Estimates for ideal, clean interfaces

| formula | theory | remark | work of separation per unit area [J/m^2] |
|---|---|---|---|
| P4/mbm Nb3B2(110) on Fm-3m NiSi2(111) | surrogate r2SCAN+rVV10 | - | 3.69 |
| I41/amd WB(001) on P6/mmm SrPd5(10-10) | surrogate r2SCAN+rVV10 | - | 3.72 |
| cubic SrSe(100) with a cubic SrTl(110) overlayer | surrogate r2SCAN+rVV10 | this method failed a lab check: work of separation | 0.54 |
| palmierite-type Ba3V2O8(0001) with a CaCu5-type YCo5(0001) overlayer | surrogate r2SCAN+rVV10 | this method failed a lab check: work of separation | 0.68 |
| tetragonal TiAl3(101) with a tetragonal Ti2N(210) overlayer | surrogate r2SCAN+rVV10 | - | 3.15 |
| R32 Ni3S2(10-11) on Pm-3m TiRe(110) | surrogate r2SCAN+rVV10 | - | 3.46 |
| Fm-3m Rh(111) on I41/amd YSi2(103) | surrogate r2SCAN+rVV10 | - | 4.04 |
| R-3m Bi(0001) on P4/mmm CuAu(001) | surrogate r2SCAN+rVV10 | - | 1.43 |
| monoclinic MoO2(10-1) with an α-Tl(10-10) overlayer | surrogate r2SCAN+rVV10 | - | 0.75 |
| cubic VH2(111) with a hexagonal Hf5Ge3(10-10) overlayer | surrogate r2SCAN+rVV10 | - | 3.29 |
| hexagonal MoS2(0001) with an apatite Ca5P3O12F(0001) overlayer | surrogate r2SCAN+rVV10 | - | 0.31 |
| monoclinic BiSe2(10-1) with an orthorhombic HfTe5(010) overlayer | surrogate r2SCAN+rVV10 | this method failed a lab check: work of separation | 0.31 |